Learned estimates of DFT results for materials that may not exist (not simulated directly)

compound, symmetry, case, functional, remark, result
rhombohedral CuCr2TeSe3, R-3m, -, ML-r2SCAN, -, plasma frequency 1.91 eV
body-centered tetragonal boron nitride, -, N_i, ML-HSE06, further charges may be stable, transition level above valence band (+1/0) 0.72 eV
OCuSe3, Amm2, -, ML-r2SCAN+rVV10, without LO-TO splitting, top optical phonon 750 cm-1
amorphous As27Si8Sb9Se56, -, -, ML-r2SCAN+D3, a learned potential made the glass, formation energy -0.14 eV/atom
triclinic LuZn2Co2Pt2, P1, -, ML-r2SCAN, -, predicted band gap 0.00 eV
Si6As8Se3, P31m, -, ML-r2SCAN, -, predicted band gap 0.89 eV
β-In0.25Al0.75GaO3–β-Al1.25In0.25Ga0.5O3 heterointerface grown on β-Ga2O3(010), -, -, an ML model of a dielectric-dependent hybrid+SOC, this method failed a lab check, hole barrier from the first layer into the second 0.15 eV
CoAl(110) on SrHfO3(001) (orthorhombic perovskite structure), -, -, ML-r2SCAN+rVV10, this method failed a lab check, work of separation 1.53 J/m²
α-Ga2O3(0001) with an Y3Si5 overlayer, -, -, ML-r2SCAN, -, interface energy -4.07 J/m²
Ir, Fm-3m, dilute In solute, ML-r2SCAN, -, heat of solution from its element 0.51 eV
tetragonal CuGaI4, I-4, (1 0 0) surface plane, ML-r2SCAN+rVV10, -, surface energy 0.23 J/m2
monoclinic Sr2Be4Nb3Al2GaO18, C2/m, -, ML-r2SCAN, -, bulk modulus 175 GPa
monoclinic Fe2Al2SnO8, C2/m, -, ML-r2SCAN+U and HSE06, -, static permittivity 10.8
tetragonal Ba2ZrO4(001) on rhombohedral germanium telluride (11-20), -, -, ML-r2SCAN+rVV10 with HSE06 band edges, -, valence offset (film less substrate) -2.08 eV
"cubic terbium arsenide (100)/cubic cesium lead bromide (110), fit 3", -, -, ML-r2SCAN+rVV10 with HSE06 band edges, this method failed a lab check; 4f levels left out, electron barrier 0.07 eV
Al0.8125Ga0.1875Sb/GaN on In0.375Al0.625As(001), -, -, ML-HSE06+SOC, this method failed a lab check, electron barrier from the first layer into the second -0.45 eV
tetragonal RaNa6Sr4Nb3Se14, P4/mmm, -, ML-r2SCAN+rVV10, -, mean linear thermal expansion at 300 K 19.3 ppm/K
hexagonal Ti4BeB7, P-6m2, (10-11) surface plane, ML-r2SCAN, -, surface energy 3.44 J/m2
gallium nitride (10-10) with a TaNi2 overlayer, -, -, ML-r2SCAN with HSE06 band edges, this method failed a lab check, electron barrier 0.85 eV
Tl2SnS3, Cmc21, -, ML-r2SCAN, -, energy of formation -0.49 eV/atom
CaSn0.5Ti0.5O3/PbZrO3 on La0.5Y0.5Sc0.75Lu0.25O3(001), -, -, an ML model of a dielectric-dependent hybrid+SOC, this method failed a lab check, hole barrier from the first layer into the second -1.20 eV
tetragonal Y12Fe3Co4Bi3, I4/mmm, -, ML-r2SCAN, -, predicted band gap 0.00 eV
a-Hf0.5Sc0.33Ta0.17Ox, -, -, ML-r2SCAN, a learned potential made the glass, static dielectric constant 20.0
monoclinic Be2Si2As3P, C2, V_P, ML-r2SCAN with HSE06 band edges, further charges may be stable, transition level above valence band (0/-1) 1.37 eV
crystalline HfMg deposited on a-HfO2, -, -, ML-r2SCAN, a learned potential made the glass, unrelaxed work of separation 3.22 J/m²
titanium containing dissolved fluorine at 550 kelvin, -, -, ML-r2SCAN, -, free energy of segregation to grain boundaries -0.18 eV
amorphous In58Si20Al15W7 oxide, -, -, ML-r2SCAN, a learned potential made the glass, static dielectric constant 12.2
P-3m1 HfTe2(0001) on F-43m CdSe(110), -, -, ML-r2SCAN+rVV10 with HSE06 band edges, this method failed a lab check, electron barrier 0.28 eV
hexagonal Hf6CrBi2, P-62m, -, ML-r2SCAN, -, bulk modulus 108 GPa
Ba0.5Pb0.5Hf0.25Sn0.75O3–potassium niobate heterointerface grown on SrHfO3(001), -, -, an ML model of a dielectric-dependent hybrid+SOC, this method failed a lab check, hole barrier from the first layer into the second -0.12 eV
rhombohedral Tl2FeBr2F3, R3, -, ML-r2SCAN+rVV10, -, bulk modulus 23.0 GPa
tetragonal Cs2TeRh3F16, I-4, -, ML-r2SCAN, -, mean electron mass 29 m_e